crystal  symmetry  functional  surface energy per unit area [J/m2]
AlFeSm3O7 (21-31)  P6_3  ML-DFT-r2SCAN  1.23